MgAlCrO₄ spinel in #74 / ML-r2SCAN+U shifted to the HSE06 gap / Abbe number: 46.6
BaTiTeO₆ in #149 / ML-r2SCAN shifted to the HSE06 gap / Abbe number: 31.3
CaAcAlS₄ in #11 / ML-r2SCAN+rVV10 shifted to the HSE06 gap / Abbe number: 20.0
Ba₈MgNi₇F₃₂ in #1 / ML-r2SCAN+U+rVV10 shifted to the HSE06 gap / Abbe number: 77
RbNaDy₂O₄ in #194 / ML-r2SCAN+rVV10 shifted to the HSE06 gap / Abbe number: 43.3
Rb2ZnCl4 in I4/mmm / ML-r2SCAN+rVV10 shifted to the HSE06 gap / Abbe number: 46.3
Al₂Cr₄NiBiO₁₂ in #165 / ML-r2SCAN+U shifted to the HSE06 gap / Abbe number: 13.2
Sr₄RaCr₂O₆S₂ in #115 / ML-r2SCAN shifted to the HSE06 gap / Abbe number: 23.9
LiCeW₃C₂O₁₄ in #8 / ML-r2SCAN+U shifted to the HSE06 gap / Abbe number: 34.9
Zn₃YFeO₆ in #167 / ML-r2SCAN+U shifted to the HSE06 gap / Abbe number: 21.2
alpha-hafnium molybdate / ML-r2SCAN+rVV10 shifted to the HSE06 gap / Abbe number: 24.9
C₉H₁₃Ga₅O₅ in #4 / ML-r2SCAN+rVV10 shifted to the HSE06 gap / Abbe number: 31.9
BaSeS₃ in #199 / ML-r2SCAN shifted to the HSE06 gap / Abbe number: 9.4
Sm9Mg5Al3S23 in P63 / ML-r2SCAN shifted to the HSE06 gap / Abbe number: 14.4
C13H13BrP2OS in P-1 / ML-r2SCAN+rVV10 shifted to the HSE06 gap / Abbe number: 21.1
Sr₃PdGa₁₀O₂₀ in #12 / ML-r2SCAN shifted to the HSE06 gap / Abbe number: 32.0
Ra₂CuUO₆ in #139 / ML-r2SCAN shifted to the HSE06 gap / Abbe number: 22.8
RhZr3F15 in R-3c / ML-r2SCAN+U shifted to the HSE06 gap / Abbe number: 52.9
Si₁₄H₂₇C₂₁O₂F₃ in #5 / ML-r2SCAN+rVV10 shifted to the HSE06 gap / Abbe number: 29.4
SrCaZr₈(PO₄)₁₂ in #2 / ML-r2SCAN shifted to the HSE06 gap / Abbe number: 52.0
Ca3Al2Si3O12 in Ia-3d / ML-r2SCAN shifted to the HSE06 gap / Abbe number: 77
Li₂PbP₂O₇ in #4 / ML-r2SCAN+U shifted to the HSE06 gap / Abbe number: 45.7
Li2BiCeF8 in P-1 / ML-r2SCAN+U shifted to the HSE06 gap / Abbe number: 67
Sm4InBiS9 in Aea2 / ML-r2SCAN shifted to the HSE06 gap / Abbe number: 9.8
Na₂TaOF₅ in #8 / ML-r2SCAN shifted to the HSE06 gap / Abbe number: 59.5
Na₂Ca₂Ge₂O₇ in #162 / ML-r2SCAN shifted to the HSE06 gap / Abbe number: 46.0
FrMgH₃ in #166 / ML-r2SCAN with independent particles and HSE06's gap / Abbe number: 20.5
Al₇₂PoO₇₁N₂₄ in #8 / ML-r2SCAN shifted to the HSE06 gap / Abbe number: 38.5
Ta₉VO₂₅ in #82 / ML-r2SCAN+U shifted to the HSE06 gap / Abbe number: 24.7
Ni(OH)Br in #204 / ML-r2SCAN+U+rVV10 shifted to the HSE06 gap / Abbe number: 28.1
Mn₂Tl₂BiBF₁₂ in #1 / ML-r2SCAN shifted to the HSE06 gap / Abbe number: 38.4
Nb₂O₅ (diniobium pentoxide) in #55 / ML-r2SCAN shifted to the HSE06 gap / Abbe number: 22.8